Formula	Space group	Case	Method	Remark	Result
Sb(0001)/rutile-type RuO2(101) interface	-	-	ML-r2SCAN+rVV10	this method failed a lab check	separation work 0.79 J/m²
HfZr2Co2	P4/mbm, tetragonal	-	ML-DFT-r2SCAN	-	G-modulus 35.1 GPa
V2CTe2	R-3m	-	ML-DFT-r2SCAN	without LO-TO splitting	ω_max(Γ) 623 cm-1
LiRh5Mg6	Pmmn, orthorhombic	(001) surface plane	ML-r2SCAN+rVV10	-	E_vac − EF 3.92 eV
YCr(BO3)2	R-3, rhombohedral	(02-21) surface plane, from the bulk band edges	ML-DFT-HSE06	-	E_vac − E_VBM 7.46 eV
cubic CoSi2(111) deposited on InGaSe3(0001) [P6_3/mmc]	-	-	ML-r2SCAN+rVV10 with HSE06 band edges	this method failed a lab check	Ec − EF at the interface -0.05 eV
CrSi on Si(001)	-	-	ML-r2SCAN with HSE06 band edges	this method failed a lab check	Ec − EF at the interface 0.59 eV
Fe68Ge28P4 metallic glass	-	-	ML-DFT-r2SCAN	a learned potential made the glass	density (d) 7.58 g/cc
Ba2ScNbS6	R-3m	-	ML-DFT-r2SCAN	-	ε(0) 76
BiLuO3/BiInxY1−xO3 (x = 0.5) heterojunction, (001) orientation, at the in-plane lattice constant of KTa0.5Sb0.5O3	-	-	an ML model of a dielectric-dependent hybrid + spin-orbit coupling	this method failed a lab check	conduction band offset Ec(BiIn0.5Y0.5O3) − Ec(BiLuO3) 0.01 eV
Rh2NbSn	I4/mmm, tetragonal	neutral Rh vacancy (V_Rh), Rh-rich	ML-DFT-r2SCAN	-	defect formation energy 1.50 eV
ZrVO4	I4_1/a, tetragonal	-	ML-r2SCAN+U and HSE06	-	clamped-ion dielectric permittivity ε(∞) 5.38
Sr0.5Pb0.5Zr0.75Ti0.25O3/PbHfxGe1−xO3 (x = 0.5) heterojunction, (001) orientation, at the in-plane lattice constant of KTa0.75Sb0.25O3	-	-	an ML model of a dielectric-dependent hybrid + spin-orbit coupling	this method failed a lab check	valence band offset Ev(Sr0.5Pb0.5Zr0.75Ti0.25O3) − Ev(PbHf0.5Ge0.5O3) 0.21 eV
BaCo2(PO4)2	P2_1/c, monoclinic	(100) surface plane	an ML model of the study of adsorption in HSE06 (starting from r2SCAN's structures)	-	E_ads of OH (HSE06) 1.41 eV
Fe2O2(TeO3)	P2_1/c, monoclinic	(010) surface plane	ML-DFT-r2SCAN	-	surface energy 0.70 J/m²
NiB12	R-3c	temperature: 300	ML-DFT-r2SCAN	-	isotope-pure κph at room temperature, averaged over directions (BTE, r2SCAN) 17.3 W/m·K
Cs2Cu3FeF12	C2/m, monoclinic	-	ML-PBE0	-	predicted band gap 0.64 eV
TaNiSe2 (2L)	-	-	ML-r2SCAN+rVV10	this method failed a lab check	work of adhesion (Wad) 0.364 J/m²
Sr2Sn3	Immm	Sn migration by the vacancy mechanism, path: the easiest	ML-r2SCAN+rVV10 on a learned potential's paths	-	migration barrier 0.50 eV
Y14Be14ZnSiO38	C2, monoclinic	-	ML-DFT-HSE06	-	predicted band gap 5.87 eV
Cr2NiB2	P4/mbm	-	ML-DFT-r2SCAN	-	plasma energy ħω_p 2.50 eV
Sr4Pt3Ni	Pmm2, orthorhombic	-	ML-DFT-r2SCAN	-	predicted band gap 0.00 eV
C2/m Al2O3(100) on P63/mmc MoTe2(0001)	-	-	ML-r2SCAN+rVV10 with HSE06 band edges	-	valence band offset Ev(Al2O3) − Ev(MoTe2) -2.79 eV
(P,Lu)Ox-inserted amorphous SiO2/HfO2 at a cation dose of 10.9×10¹⁴ cm⁻² (50% P, 50% Lu)	-	-	ML-DFT-r2SCAN	a learned potential made the glass; this method failed a lab check; the HfO2 is largely crystalline	shift in threshold voltage -0.271 V
cubic NaCl(110) grown on tetragonal MgH2(110)	-	-	ML-r2SCAN+rVV10 with HSE06 band edges	-	valence band offset Ev(NaCl) − Ev(MgH2) -1.57 eV
ZnZrNb2O8	P2, monoclinic	interstitial H atom (H_i)	ML-DFT-HSE06	further charges may be stable	(+/0) level relative to the valence band maximum 4.19 eV
C19H15NO2S	P-1, triclinic	O-on-N antisite (O_N)	ML-DFT-HSE06	further charges may be stable	(0/-) level relative to the valence band maximum 3.11 eV
Mg3ScSnPtRh3	Amm2, orthorhombic	-	ML-DFT-r2SCAN	-	predicted band gap 0.00 eV
Hf2Pd2SiBi	I-42d, tetragonal	-	ML-DFT-HSE06	-	predicted band gap 0.00 eV
CdGeO3	P21/c	(10-2) surface, from the bulk band edges	ML-DFT-HSE06	-	E_vac − E_VBM 8.25 eV
MgYbIO6	P312, trigonal	-	ML-DFT-r2SCAN	-	me* 25.6 m_e
Cs4SrMn3F12	P2_1/c, monoclinic	-	ML-r2SCAN+U	-	me* 0.48 m_e